# Values estimated by a neural network for materials that may not exist (not calculations)

Compound & Space group & Case & Functional & Remark & Result \\
\hline
In7AlAs8 & F-43m & In_i center & ML-DFT-HSE06 & further charges may be stable & (+1/0) thermodynamic transition level above the valence band edge 0.7 eV \\
Fr8Cs4Mo2AuF3 & R-3m & - & ML-DFT-r2SCAN & - & plasma frequency 1.2 eV \\
glassy Al2O3-B2O3 (42 mol% B2O3, balance Al2O3) & - & - & ML-r2SCAN with HSE06's shift & a learned potential made the glass; this method failed a lab check & predicted band gap energy by the Tauc method 6.5 eV \\
CrRhO3 & R3c & - & ML-DFT-HSE06 & - & formation energy per atom -1.6 eV/atom \\
cubic Rh(111) grown on cubic NdS(100) & - & - & ML-r2SCAN+rVV10 & this method failed a lab check & W_sep 2.7 J/m² \\
In0.8125Ga0.1875As0.5625P0.4375/Al0.0625Ga0.9375As0.4375Sb0.5625, coherently strained to (001)-oriented GaAs & - & - & ML-HSE06 with spin–orbit coupling & this method failed a lab check & valence band step from Al0.0625Ga0.9375As0.4375Sb0.5625 to In0.8125Ga0.1875As0.5625P0.4375 -0.6 eV \\
TiMn7Re2C3 & I4/m & (110) surface & ML-DFT-r2SCAN & - & γ_surf 2.1 J/m² \\
AgInCr4S8 & F-43m & V_Ag^{×} center, Ag-rich & ML-DFT-r2SCAN & - & formation energy E_f 1.0 eV \\
LuZr2NbO8(100) & C2 & - & ML-DFT-r2SCAN & - & γ_surf 1.4 J/m² \\
Sc3CoC4 contact on AlGaN2(000-1) & - & - & ML-r2SCAN with HSE06 band edges & this method failed a lab check & electron barrier height 1.6 eV \\
Hg0.625Mg0.375Te/Cd0.6875Mg0.3125Te on CdTe(001) & - & - & ML-HSE06 with spin–orbit coupling & this method failed a lab check & valence band step from Cd0.6875Mg0.3125Te to Hg0.625Mg0.375Te 0.3 eV \\
Ba11Sr2BrO10 & I4/m & - & ML-DFT-r2SCAN & - & plasma frequency 2.1 eV \\
Mn2CoTaO6 & R3 & - & ML-r2SCANh & - & predicted energy gap 2.9 eV \\
Y2SiCl2 & R-3m & - & ML-r2SCAN+D4 & - & predicted energy gap 0.3 eV \\
Mo2MnAl & I4mm & single Mo ↔ Mn site swap, charge: 0 & ML-DFT-r2SCAN & - & close anti-site pair energy 0.1 eV \\
amorphous Zn44Se56 & - & - & ML-r2SCAN+rVV10 & a learned potential made the glass & Young's modulus (Y) 37 GPa \\